In trigonal Hf₂N₂O (P3̄m1) the ML-estimated band gap energy is 3.27 eV at room temperature.